GaSeF [Pnnm] was studied in ML-r²SCAN+rVV10, where its distance to the next valence band equals 0.010 eV.